Estimated by a model fitted to DFT

| Formula | Space group | System | Functional | Remark | Result |
|---|---|---|---|---|---|
| Al2O3 | - | Ta_Al + V_Al complex carrying total charge -1, corundum | ML-predicted r2SCAN | - | rate-limiting migration barrier 2.75 eV |
| Hf0.5Zr0.5O2 in hafnia's polar orthorhombic form, with Hf and Zr in alternate (001) planes | - | Be at a Zr site beside As on the Hf site | ML-predicted HSE06 | - | fixed-charge binding energy for As_Hf(+1) + Be_Zr(-2) → As_Hf–Be_Zr(-1) 0.83 eV |
| monoclinic HfO2 | P21/c | complex of a K_i interstitial and a Mn interstitial | ML-estimated HSE06 | shallow levels aren't counted | transition level above valence band (-1/-2) 5.64 eV |
| wurtzite GaN | - | Si substituting for N beside a Mn atom occupying a Ga site | surrogate HSE06 | - | neutral-state association energy 1.42 eV |
| β-Si3N4 | - | nearest-neighbor pair of zirconium replacing a silicon atom and a scandium atom occupying a silicon site | ML-HSE06 | - | binding energy (positive if they attract) (Sc_Si(-1) + Zr_Si(0) → Sc_Si–Zr_Si(-1)) -0.02 eV |
| α-quartz SiO2 | P3221 | nearest-neighbour pair of the As-on-O substitution and Ag substituting for Si | estimated HSE06 | shallow levels aren't counted | thermodynamic charge transition level (-1/-2) from the valence band 5.14 eV |
| 4H-SiC | - | 1NN complex of substitutional Al on the Si site with Pt occupying one Si site | surrogate HSE06 | shallow levels aren't counted | 0/-1 ionization level above the VBM 0.8 eV |
| wurtzite AlN | - | single Sc atom replacing Al and Ga substituting for N side by side | ML-predicted HSE06 | shallow levels aren't counted | depth of the 0/-1 level below the CBM 2.09 eV |
| zinc-blende GaAs | - | nearest-neighbor pair of lutetium at a gallium site and chlorine on the arsenic site | ML-predicted HSE06 | - | binding energy in the neutral charge state 0.59 eV |
| silicon | - | interstitial Fe next to interstitial Si | estimated HSE06 | shallow levels aren't counted | location of ε(0/-1) above the valence band edge 1.1 eV |
| cubic Sc2O3 | Ia-3 | Lu_Sc-Te_O pair | ML-HSE06 | - | binding energy, neutral complex from neutral partners 0.12 eV |
| Ge | Fd-3m | Cd migration by the vacancy mechanism, diamond-cubic, on Ge's site, paired with a vacancy of Ge, charge -4 | ML-estimated r2SCAN | - | migration enthalpy 1.55 eV |
| zinc-blende SiGe | - | In_Si substitution beside substitutional Ba on the Ge sublattice, an ordered alloy | ML-estimated HSE06 | - | complex binding energy for total charge 0 0.85 eV |
| sphalerite ZnTe | - | first-neighbour pair formed by an extra Ni atom between lattice sites and C at an interstitial site | ML-predicted HSE06 | shallow levels aren't counted | position of the -1/-2 level above the VBM 1.54 eV |
| 2H-MoS2 | P63/mmc | nearest-neighbor pair of a copper atom at an interstitial site and lithium on the molybdenum site | ML-predicted HSE06 | - | binding energy (positive if they attract) (Li_Mo(-2) + Cu_i(+1) → Li_Mo–Cu_i(-1)) 1.59 eV |
| rutile SnO2 | - | 1NN complex of a single F atom replacing O with a single Cu interstitial | ML-predicted HSE06 | - | energy released by the reaction F_O(+1) + Cu_i(+1) → F_O–Cu_i(+2) -0.22 eV |
| HfSiO4 | I41/amd | C on O's site next to Ta on Hf's site | estimated HSE06 | shallow levels aren't counted | ε(+1/0) measured down from the conduction band edge 4.39 eV |
| TiO2 | I41/amd | Mo interstitial, q = +4, anatase | ML-predicted r2SCAN | - | kinetic barrier to long-range diffusion 1.47 eV |
| hexagonal La2O3 | - | W_La substitution beside substitutional Sr on the La sublattice | ML-HSE06 | - | binding energy of the neutral pair 4.01 eV |
| diamond | - | Ge_C-Ni_i complex | ML-predicted HSE06 | - | binding energy (attraction positive) for Ge_C(0) + Ni_i(0) → Ge_C–Ni_i(0) 0.24 eV |
| InP | - | Cl_P–V_P complex, q = +1, zinc-blende | ML-estimated r2SCAN | - | migration barrier 2.21 eV |
| Ga2O3 | C2/m | N(i) [-1], β-phase | ML-predicted r2SCAN | - | activation energy for migration 1.4 eV |
| orthorhombic Si2N2O | - | substitutional Al on the Si sublattice next to a P atom occupying an O site | ML-predicted HSE06 | - | binding energy (positive if they attract) (between neutral defects) 1.27 eV |
| monoclinic ZrO2 | P21/c | Mo on Zr's site next to interstitial Na | ML-HSE06 | - | binding energy for all-neutral constituents 1.07 eV |
| 2H-WS2 | - | complex of Si on the W site and interstitial Na | ML-HSE06 | shallow levels aren't counted | transition level for 0/-1 relative to the VBM 0.17 eV |
| rock-salt MgO | - | N_O substitutional defect in the first coordination shell of Mn at a site normally held by Mg | ML-predicted HSE06 | - | energy gain upon Mn_Mg(+1) + N_O(0) → Mn_Mg–N_O(+1) 1.58 eV |
| zincite (ZnO) | - | complex of Si substituting for Zn and a single Mn interstitial at nearest-neighbour separation | ML-HSE06 | - | binding energy (positive if they attract) (Si_Zn(+2) + Mn_i(0) + e⁻ → Si_Zn–Mn_i(+1)) 0.38 eV |
| zinc-blende AlAs | F-43m | Ta at a site normally held by Al directly beside the Te-on-As substitution | estimated HSE06 | - | fixed-charge binding energy (q = +3) -0.87 eV |
| crystalline InGaZnO4, with Ga and Zn ordered in rows | - | lithium at a zinc site paired with substitutional lutetium on the indium sublattice | surrogate HSE06 | - | defect-pair binding energy for Li_Zn(+1) + Lu_In(0) → Li_Zn–Lu_In(+1) 0.11 eV |